Surrogate-model predictions

crystal, symmetry, case, method, remark, result
4H-SiC, P63mc, Bi on C's site next to O on C's site, surrogate HSE06 hybrid DFT, -, E_b for neutral pair from neutral constituents (isolated defects minus complex) 1.65 eV
hexagonal La2O3, P-3m1, lithium–chlorine defect pair (Li_i–Cl_i), surrogate HSE06 hybrid DFT, shallow levels aren't counted, (2+/+) double donor level above the valence band 2.43 eV
alpha-Al2O3, -, manganese–arsenic defect pair (Mn_Al–As_Al), surrogate HSE06 hybrid DFT, -, E_b for E_F at the CBM (isolated defects minus complex) -0.65 eV
wurtzite AlN, P63mc, manganese–carbon defect pair (Mn_i–C_N), surrogate HSE06 hybrid DFT, shallow levels aren't counted, (+/0) donor level above the valence band 2.9 eV
β-Si3N4, -, titanium–titanium defect pair (Ti_Si–Ti_Si), ML-estimated HSE06 hybrid DFT, -, E_b for Ti_Si (q = -1) + Ti_Si (q = 0) → (Ti_Si-Ti_Si) (q = -1) (isolated defects minus complex) 0.35 eV
beta-Ga2O3, C2/m, In on Ga's site next to interstitial Ni, surrogate HSE06 hybrid DFT, shallow levels aren't counted, (2+/+) double donor level above the valence band 2.43 eV
diamond cubic Si, Fd-3m, vanadium interstitial defect neighboring an iron interstitial defect, ML-estimated HSE06 hybrid DFT, -, E_b for Fe_i (q = 0) + vanadium_i (q = +1) → (Fe_i-vanadium_i) (q = +1) (isolated defects minus complex) 0.66 eV
rutile GeO2, -, phosphorus–barium defect pair (P_O–Ba_Ge), surrogate HSE06 hybrid DFT, -, E_b for Ba_Ge (q = 0) + P_O (q = +3) → (Ba_Ge-P_O) (q = +3) (isolated defects minus complex) 5.13 eV